In place of calculations or measurements, all entries below give a machine-learned model's estimate of what the named method would yield. Some random noise has been added.

Here the interface segregation energy (lowest-energy interface site minus semiconductor bulk site) for Sb at a site normally held by Si where Lu (hcp) meets Si(001) (remark: an idealized interface) is given by ML-estimated r2SCAN as -0.9 eV.
The value we adopt for the ML-estimated r2SCAN interface segregation energy (lowest-energy interface site minus semiconductor bulk site) of Sb substituting for Si at the junction of Ir and Si(111) (remark: an idealized interface) is -0.82 eV.
With the ML-estimated r2SCAN functional, the segregation energy per atom (most stable interface position minus a position inside the semiconductor) for a single Ta interstitial at an interface site in the amorphous PrYO3/Ge(001) stack (remark: an idealized interface; a learned potential made the glass) works out to -3.4 eV.
In the ML-estimated r2SCAN description of the Ge_Si substitutional defect at the Na/Si(001) interface (remark: an idealized interface), the best-site segregation energy (interface minus semiconductor interior) is -0.06 eV.
The value we adopt for the ML-estimated r2SCAN dopant segregation energy of a single N atom replacing Si where Ta meets Si(110) (remark: an idealized interface) is about -3.6 eV.
Modelling the Be-on-Si substitution at an interface site in the PtSn2 (relaxed from COD 1539835)/Si(001) stack (remark: an idealized interface) with ML-estimated r2SCAN, one finds that the segregation energy (best interface site versus semiconductor bulk, negative values favour pile-up) is -2.1 eV.
ML-estimated r2SCAN puts the segregation energy (dopant energy at the best interface site minus that inside the semiconductor) for an extra H atom between lattice sites at an interface site in the Re/Si(111) stack (remark: an idealized interface) at -1.24 eV.
With the ML-estimated r2SCAN functional, the bulk-to-interface segregation energy for TaS2 on Si(001) with an extra N atom between lattice sites at the interface (remark: an idealized interface) works out to -0.5 eV.
